Estimated by a model fitted to DFT

According to ML-estimated r²SCAN+rVV10, P63/m Ti3Se4(10-10) on F-43m CdS(110) (remark: this method failed a lab check: work of separation) has a work of separation of 0.91 J/m².

According to ML-estimated r²SCAN+rVV10, the V2AlC (10-10)/YGe (001) interface has a work of separation of 1.53 J/m².

According to ML-estimated r²SCAN+rVV10, the Ir3Si (110)/Dy2O2Te (102) interface (remark: this method failed a lab check: work of separation) has a work of separation of 2 J/m².

At the ML-estimated r²SCAN+rVV10 level, the InGaO3 (0001)/TlErS2 (0001) interface shows a work of separation of 0.26 J/m².

According to ML-estimated r²SCAN+rVV10, the pseudobrookite-structured Ta3N5 (011)–Rh (111) interface (remark: this method failed its lab check) has a work of separation of 2.1 J/m².

At the ML-estimated r²SCAN+rVV10 level, the PaIr3 (100)/YSi (111) interface shows a work of separation of 4.28 J/m².

According to ML-estimated r²SCAN+rVV10, Pm-3m FeNi3(111) on I-42d MgSiAs2(001) (remark: this method failed a lab check: work of separation) has a work of separation of 2.58 J/m².

At the ML-estimated r²SCAN+rVV10 level, the Pt2Si (100)/Cu2CdGeSe4 (001) interface (remark: this method failed a lab check: work of separation) shows a work of separation of 1.05 J/m².

According to ML-estimated r²SCAN+rVV10, the Gd2BiO2 (101)/CaIn2P2 (0001) interface (remark: this method failed a lab check: work of separation) has a work of separation of 1.11 J/m².

According to ML-estimated r²SCAN+rVV10, the Pt2Ge (10-10)/CoPt (100) interface has a work of separation of 3.56 J/m².

According to ML-estimated r²SCAN+rVV10, P4/mmm CoPt(001) on P6/mmm ZrB2(0001) has a work of separation of 5.55 J/m².

At the ML-estimated r²SCAN+rVV10 level, P-31m Ta2N(10-10) on I4/mmm WSi2(001) shows a work of separation of 4.19 J/m².

According to ML-estimated r²SCAN+rVV10, the TiRe (110)/BeO (11-20) interface (remark: this method failed a lab check: work of separation) has a work of separation of 1.33 J/m².

According to ML-estimated r²SCAN+rVV10, the NiSi2 (110)/ZrB2 (0001) interface has a work of separation of 4.04 J/m².

According to ML-estimated r²SCAN+rVV10, the ZnO (0001)A/Al5C3N (0001) interface has a work of separation of 2.68 J/m².

At the ML-estimated r²SCAN+rVV10 level, the Mo5Ge3 (101)/Cr2O3 (01-12) interface (remark: this method failed a lab check: work of separation) shows a work of separation of 2.26 J/m².